| formula | symmetry | method | remark | result |
|---|---|---|---|---|
| glassy Lu-Zr-O (cation ratio Lu:Zr = 90:10) | - | ML-r2SCAN with HSE06's shift | a learned potential made the glass; this method failed a lab check | refractive index at 633 nm 2.01 |
| Sc6MgSn2 intermetallic | P-62m, #189 | ML-r²SCAN | - | formation energy with spin-orbit coupling -0.4 eV/atom |
| Sr3Cr6Ga5 | Immm | ML-r2SCAN+rVV10 | - | volume 20 Å³ per atom |
| Mg9Zn3B4N12 | R-3 | ML-r²SCAN | - | Debye temperature of the mean phonon frequency 894 K |